Surrogate-model predictions

| formula | functional | work of separation W$_{sep}$ [J/m2] |
|---|---|---|
| NiSi$_2$ (110) deposited on Lu (10$\bar{1}$0) | ML-predicted r2SCAN+rVV10 | 2.97 |
| TaO$_2$ (110) deposited on AuSn (10$\bar{1}$1) | ML-predicted r2SCAN+rVV10 | 1.21 |